# A fitted model's guesses for possibly hypothetical materials (not first-principles results)

MnNb2F12 (space group P-1), (001) surface, from the bulk band edges / ML-r2SCAN+U+rVV10 / ionization potential: 8.67 eV
(101) GeRe₂O₆ surface (space group P4₂/mnm, no. 136), from the bulk band edges / ML-DFT (r2SCAN) / ionization potential: 5.12 eV
(110) Eu₂BeSn₂F₁₆ surface (space group Ibam, no. 72), from the bulk band edges / ML-hybrid DFT (HSE06) / ionization potential: 11.12 eV
(010) ordered AgSn₀.₅Ge₀.₅S₂ surface (space group Ama2, no. 40), from the bulk band edges / ML-hybrid DFT (HSE06) / ionization potential: 6.00 eV
(10-1) BiIn₂AlS₆ surface (space group P2₁/m, no. 11), from the bulk band edges / ML-r2SCAN+rVV10 / ionization potential: 6.46 eV
Cd5ZnO6 (space group C2/m), (131) surface, from the bulk band edges / ML-DFT (r2SCAN) / ionization potential: 4.97 eV
CsNi(CN)2Br (space group I4/mmm), (001) surface, from the bulk band edges / ML-hybrid DFT (HSE06) / ionization potential: 5.96 eV
(10-2) CuMo₂O₇ surface (space group P2₁/c, no. 14), from the bulk band edges / ML-hybrid DFT (HSE06) / ionization potential: 9.24 eV
LuMoO4 (space group C2/c), (110) surface, from the bulk band edges / ML-r2SCAN+U / ionization potential: 3.86 eV
MgSc2S4 (space group P2/m), (112) surface, from the bulk band edges / ML-r2SCAN+rVV10 / ionization potential: 5.87 eV
(010) BaSrPtSe₄ surface (space group P2₁/m, no. 11), from the bulk band edges / ML-hybrid DFT (HSE06) / ionization potential: 5.50 eV
(101) Y₂O₃ surface (space group I-42d, no. 122), from the bulk band edges / ML-hybrid DFT (HSE06) / ionization potential: 6.41 eV
Li4MgZnO4 (space group I-42m), (110) surface, from the bulk band edges / ML-DFT (r2SCAN) / ionization potential: 5.24 eV
(10-10) CaAl₂C₂ surface (space group P-3m1, no. 164), from the bulk band edges / ML-hybrid DFT (HSE06) / ionization potential: 2.55 eV
(110) CaBeF₄ surface (space group P2₁/c, no. 14), from the bulk band edges / ML-DFT (r2SCAN) / ionization potential: 9.54 eV
(100) MgGe₂O₅ surface (space group P-1, no. 2), from the bulk band edges / ML-DFT (r2SCAN) / ionization potential: 8.03 eV